# Values estimated by a neural network for materials that may not exist (not calculations)

Compound  Space group  System  Method  Remark  Result
Ti3Pd5/Si (001) interface, with interfacial In  -  -  ML-r²SCAN  -  interface energy 0.2 J/m²
Ca4La25O40  P2/m  (001) surface  ML-r²SCAN  -  surface energy 0.8 J/m²
Si/Si1−xGex (x = 0.84375) heterostructure on a (110) Si0.5Ge0.5 substrate  -  -  ML-HSE06+SOC  this method failed a lab check  hole barrier from the first layer into the second -0.7 eV
1L-GeSe/Bi (0001) interface  -  -  ML-r²SCAN+rVV10 with HSE06 band edges  this method failed a lab check  electron barrier 1.0 eV
a-ZrO2/Mo3Pb interface, with 2 O/nm² at the interface  -  -  ML-r²SCAN  a learned potential made the glass  unrelaxed work of separation 1.8 J/m²
a-ZrO2/LuW interface, with 7 O/nm² at the interface  -  -  ML-r²SCAN  a learned potential made the glass; this method failed a lab check  effective work function 3.5 eV
HfTaVN  P4/nmm  (001) surface  ML-PBEsol  -  work function 3.1 eV
orthorhombic Sr2BeZrS5  Cmc21  -  ML-HSE06  -  estimated band gap 1.8 eV
monoclinic CrTe3O12(101) surface  P21  -  ML-r²SCAN  -  ionization potential 8.0 eV
Ti6SiIr5  Cmmm  (131) surface  ML-r²SCAN  -  work function 4.3 eV
CuSe2 on Si(110), with segregated Pd  -  -  ML-r²SCAN with HSE06 band edges  this method failed a lab check  electron barrier 0.5 eV
1L-MoTe2–a-Ho0.8Dy0.2O1.6 interface  -  -  ML-r²SCAN with hybrid band edges  a learned potential made the glass; this method failed a lab check; 4f levels left out  electron barrier 2.7 eV